Properties predicted by machine learning for materials that may not exist.

Q: What does an ML model of a learned potential give for a-Si0.76La0.24O1.02N0.574?
A: The density is 3.7 g/cc.

Task: estimate the ML-r2SCAN and r2SCAN+rVV10 result for ordered RbBa1.5Sr0.5GaTeSe3 (space group Cc, monoclinic).
Answer: static dielectric constant ε0 11

Q: What does ML-r²SCAN give for BaSr3CaMg2Cu10 (space group Pm)?
A: The bulk resistivity at room temperature is 19 μΩ·cm.

Task: estimate the ML-r2SCAN+D3 result for a-Ga14As20S66 (at.%) (remark: a learned potential made the glass).
Answer: estimated band gap (tail states excluded) 1.8 eV